Within ML-r2SCAN, the W2BaO6(021) surface (C2/m) is found to have a surface energy γ of 0.62 J/m2. Within ML-r2SCAN+rVV10, ZnLi2Cs2Br6 (Pna2_1) is found to have a predicted band gap of 4.48 eV. Within ML-r2SCAN, MgNdCa2 (Pnma) is found to have a formation enthalpy of 0.01 eV/atom. Within ML-r2SCAN+rVV10, the interface between Al (001) and LaInO3 (100) (orthorhombic perovskite structure) (remark: this method failed a lab check) is found to have a reversible work per unit area to separate the interface into two free surfaces of 1.93 J/m2. the FeZnU(11-21) surface (P-62m) was studied in ML-r2SCAN, where its ΔE_OOH* (r2SCAN) equals 1.92 eV. Within ML-r2SCAN, TcNb3Si8 (P4/mmm) is found to have a shear modulus μ of 154 GPa. bilayer MgGa2Se4 was studied in ML-r2SCAN+rVV10 (remark: this method failed a lab check), where its energy per unit area required to separate the layers equals 0.246 J/m2. Within ML-r2SCAN+rVV10, tetragonal Ca2ZnN2 (001) with an orthorhombic ZnGeN2 (010) overlayer (remark: this method failed a lab check) is found to have a work per unit area to separate the interface into two free surfaces of 1.75 J/m2. BeFrSiAsS4 (C2) was studied in ML-r2SCAN, where its m_h equals 2.40 m_0. the Al2Ru3Ti(110) surface (P4/mmm) was studied in ML-r2SCAN, where its work function equals 4.70 eV. the ReAg/SiO2 interface was studied in ML-r2SCAN (remark: a learned potential made the glass; this method failed a lab check), where its Φ_m,eff equals 3.92 eV. Within ML-r2SCAN+U, perovskite VYO3 (Pnma) is found to have a shear modulus μ of 90 GPa. Within ML-r2SCAN, the (010) surface of K3RbY4Ta16SO47 (Cm) is found to have a surface energy γ of 1.10 J/m2. the BeHf/Al2O3 interface was studied in ML-r2SCAN (remark: a learned potential made the glass), where its ideal work of separation with unrelaxed surfaces equals 3.58 J/m2. Within ML-r2SCAN, AuSb2/ZnSe (001) is found to have an interface energy of 0.75 J/m2. Within ML-r2SCAN+rVV10, VTeSeSO2 (C2/m) is found to have a shear modulus μ of 20.7 GPa. Within ML-r2SCAN+rVV10, Sn2SrSb2 (P-3m1) is found to have a compression modulus of 37.5 GPa. InBa2F7 (P2_12_12_1) was studied in ML-HSE06, where its predicted band gap equals 7.32 eV. Within an ML model of a learned potential, amorphous (Al2O3)0.293(TiO2)0.496(Ta2O5)0.211 is found to have a mass density (ρ) of 4.87 g/cm³. Within ML-r2SCAN+rVV10, Ba2SrSiSe5 (Pmc21) (remark: without LO-TO splitting) is found to have a highest optical phonon frequency at Γ of 456 cm⁻¹. amorphous Si36Se64 was studied in ML-r2SCAN (remark: a learned potential made the glass), where its static dielectric constant ε_0 equals 5.97. Within ML-r2SCAN, Mg2YCa (P4/mmm) is found to have a formation enthalpy of -0.08 eV/atom. PtHf2 (P4/nmm) was studied in ML-LDA, where its compression modulus equals 171 GPa. A pair of Hg_Sn and Sn_Hg antisite defects in Hg3Sn5Ni2Mg5 (R-3m) (charge: 0) was studied in ML-r2SCAN, where its energy required to interchange two atoms on nearby lattice sites equals 0.11 eV.